Q: What does ML-r2SCAN+rVV10 give for monoclinic Ba₉Y₄Zr₃S₂₁ [#11]?
A: The predicted band gap is 1.4 eV.

Q: What does ML-r2SCAN+rVV10 give for monoclinic Cu₆Sn₅(001) on an orthorhombic Sr₂GeSe₄(100) substrate (remark: this method failed a lab check)?
A: The work of separation is 0.7 J/m².

Task: estimate the ML-r2SCAN+rVV10 result for orthorhombic Sc₂S₃(001) on a cubic InP(100) substrate, fit 2 (remark: this method failed a lab check).
Answer: work of separation 0.9 J/m²

Q: What does ML-r2SCAN+rVV10 give for Zn2Ga3Si4H9N3Cl9 [P-1]?
A: The mean electron effective mass is 1.8 electron masses.

Q: What does ML-r2SCAN+rVV10 give for monoclinic CsAgZrS₃ [#11]?
A: The predicted band gap is 1.1 eV.

Task: estimate the ML-r2SCAN+rVV10 result for the (112) surface plane of tetragonal Bi₂OSe₂ [#129] (from the bulk band edges).
Answer: ionization potential 5.1 eV

Task: estimate the ML-r²SCAN result for the (02-21) surface of Sn15GeS32 [R-3m].
Answer: ionization potential 5.9 eV

Q: What does ML-r2SCAN+rVV10 with HSE06 band edges give for the Al-ended LiAlO₂(101) (γ-LiAlO2 type)–CuAu(101) interface?
A: The electron barrier is 3.5 eV.

Task: estimate the ML-HSE06 result for orthorhombic Rb₂AuSbS₄ [#57].
Answer: predicted band gap 2.6 eV

Task: estimate the ML-r²SCAN result for La2GaPIr2 [P3].
Answer: predicted band gap 0.0 eV

Q: What does ML-r²SCAN give for a dilute Hf dopant in hexagonal niobium [#194]?
A: The heat of solution from its element is 0.2 eV.

Q: What does ML-r²SCAN give for Mo–Bi amorphous alloy (62 at.% Mo and 38 at.% Bi) (remark: a learned potential made the glass)?
A: The formation energy is 0.4 eV/atom.

Q: What does ML-r²SCAN give for the Sr_Ca + Ca_Sr antisite pair in cubic Sr₂CaMoO₆ [#225] (charge: 0)?
A: The energy to exchange two nearby atoms is 1.4 eV.

Q: What does ML-r2SCAN+rVV10 give for orthorhombic La₂SnN [#66]?
A: The predicted band gap is 0.0 eV.

Q: What does ML-r²SCAN give for orthorhombic Sr₂ZnGa₃ [#69]?
A: The formation energy is -0.5 eV per atom.

Task: estimate the ML-r²SCAN result for a neutral Nb vacancy in LiMgNbO4 [P4322] (Nb-rich).
Answer: formation energy 14.8 eV

Q: What does ML-r²SCAN give for rhombohedral Ti₃PdMg₃Si₂ [#160]?
A: The formation energy is -0.4 eV per atom.

Task: estimate the ML-r²SCAN result for orthorhombic LiScHfTe₄ [#74].
Answer: hole mass 0.4 m_e

Q: What does ML-r2SCAN+U give for rhombohedral Na₃TeScO₆ [#167] (remark: without LO-TO splitting)?
A: The highest zone-center phonon frequency is 727 cm⁻¹.

Task: estimate the ML-r²SCAN result for NdCrGa4 [Cmcm].
Answer: formation energy -0.4 eV per atom

Task: estimate the ML-r2SCAN+rVV10 result for triclinic Hf₃Bi₈ [#2].
Answer: formation energy -0.1 eV per atom

Task: estimate the ML-r2SCAN with hybrid band edges result for an a-La₀.₉Nd₀.₁O₁.₅ gate dielectric on Si (remark: a learned potential made the glass; this method failed a lab check; 4f levels left out).
Answer: electron barrier 1.8 eV

Q: What does ML-r2SCAN with HSE06's shift give for amorphous aluminum lanthanum bismuth oxide (Al₀.₇₅La₀.₂₁Bi₀.₀₄O₁.₅) (remark: a learned potential made the glass; this method failed a lab check)?
A: The predicted Tauc gap is 5.2 eV.

Q: What does ML-r²SCAN give for the (111) surface plane of orthorhombic ThInMoN₃ [#63]?
A: The work function is 3.4 eV.